About these data: all values are estimated by a machine-learned model of the named method and are neither calculated nor measured. Some random noise has been added.

For a system consisting of a single vanadium interstitial adjacent to the Na-on-Zr substitution in ZrO2, the estimated HSE06 pair stabilization energy (energy saved by combining two neutral defects into a neutral complex) is about 6.96 eV.
The estimated r2SCAN+rVV10 prediction for the relaxed interfacial work of separation of CuZn(110)/rock salt-type ZrN(001) with a sheet density of 4.2e14 Cl atoms per cm² between film and substrate (remark: this method has passed no lab check, and failed one on pairs that react) is 0.7 J/m2.
For an extra Al atom between lattice sites at the interface of Ge(001) with an overlayer of LaSi (FeB type) (remark: an idealized interface), estimated r2SCAN gives the interfacial segregation energy (energy at the preferred interface site, taking the semiconductor interior as zero) as -3.5 eV.
Evaluating the work of adhesion (energy per area to part the interface into relaxed surfaces, leaving the impurity where the energy is lower) for Sn(100) deposited over 7.5e14 atoms/cm² of B on CuAl2-type Ni2B(101) (remark: not checked against measurements) with estimated r2SCAN gives 1.27 J/m2.
Turning to the Zn_i defect next to substitutional Au on the Si site in Si (Fd-3m), the estimated HSE06 pair binding energy (neutral charge states, negative if unbound) amounts to 2.0 eV.
If estimated HSE06 is used for the Ta_B substitutional defect and Pd at an interstitial site in adjacent positions in the bulk hexagonal BN lattice, the resulting binding energy (drop in energy from two distant neutral defects to one neutral pair) is about 1.6 eV.
For reference, the estimated r2SCAN interfacial work of separation for the interface between Au(001) and IrSi(011) (MnP structure) containing S at a dose of 1.0e15 cm^-2 (remark: not checked against measurements) is 0.5 J/m².
As for the In_Si substitutional defect at the boundary between Si(001) and a film of CaGe (remark: an idealized interface), the segregation energy (best interface site versus semiconductor bulk, negative values favour pile-up) with estimated r2SCAN comes out at -0.78 eV.
Our estimated HSE06 estimate of the pairing energy (isolated neutral defects minus neutral pair, positive if bound) for the Pt interstitial as a nearest neighbour of the Sb_Si substitutional defect in SiGe (F-43m) is about 0.6 eV.
What does estimated HSE06 give for the overall cluster binding energy (all species neutral, positive when more stable than the fully separated parts) of the vacancy-dopant cluster GeN2V in Si? 5.3 eV.
Entry for an interface holding 7.5 atoms of Cl per square nanometre between Cd(0001) and Al-ended 211 MAX-type Ti2AlN(0001) (remark: not checked against measurements): estimated r2SCAN relaxed separation work = 0.2 J/m2.
If estimated HSE06 is used for interstitial Mn adjacent to one H atom in place of a host Si atom in SiGe, ordered as zinc blende (the real alloy is random), the resulting neutral-pair binding energy is about 2.4 eV.
Note on a single Au interstitial and the Bi_O substitutional defect on neighbouring sites in Hf0.5Zr0.5O2 in hafnia's polar orthorhombic form, with Hf and Zr in alternate (001) planes: neutral complex binding energy with estimated HSE06 is about 1.2 eV.
If you need the interfacial work of separation (both surfaces relaxed, impurity retained by the one that binds it more strongly) for Ir(111) on rock salt-type SrO(110) with 1/3 ML of B trapped beneath the film (remark: not checked against measurements), estimated r2SCAN gives 2.9 J/m2.
The value we adopt for the estimated HSE06 interstitial detachment energy (cost of moving the added interstitial far from the cluster, all species neutral) of one B atom in an interstitial position bound to a cluster of one Sb substituted next to a vacancy in Ge is 5.0 eV.
